Estimates for ideal, clean interfaces

Q: What does estimated r²SCAN+rVV10 give for the cubic magnesium ditelluride (100)/monoclinic titanium trisulfide (10-1) interface?
A: The work of separation per unit area is 0.33 J/m2.

Q: What does estimated r²SCAN+rVV10 give for the tetragonal molybdenum dioxide (001)/cubic lead sulfide (100) interface (remark: this method failed a lab check: work of separation)?
A: The work of separation per unit area is 0.78 J/m2.

Task: estimate the estimated r²SCAN+rVV10 result for I4/mcm Hf2Ge(211) on P63/mmc Ti2GaC(0001).
Answer: work of separation per unit area 3.97 J/m2

Q: What does estimated r²SCAN+rVV10 give for the cubic thorium mononitride (100)/cubic TbHg(110) interface?
A: The work of separation per unit area is 2.07 J/m2.

Q: What does estimated r²SCAN+rVV10 give for the orthorhombic gold(III) oxide (110)/rhombohedral NaInS2(10-14) interface?
A: The work of separation per unit area is 1.99 J/m2.

Q: What does estimated r²SCAN+rVV10 give for Cmcm ZrSi2(010) on Fm-3m AgBr(100) (remark: this method failed a lab check: work of separation)?
A: The work of separation per unit area is 1.61 J/m2.

Q: What does estimated r²SCAN+rVV10 give for F-43m ZnSe(110) on Pm-3m UO3(100)?
A: The work of separation per unit area is 0.74 J/m2.

Q: What does estimated r²SCAN+rVV10 give for the hexagonal ZrNi3(10-10)/tetragonal tungsten trioxide (001) interface (remark: this method failed a lab check: work of separation)?
A: The work of separation per unit area is 2.04 J/m2.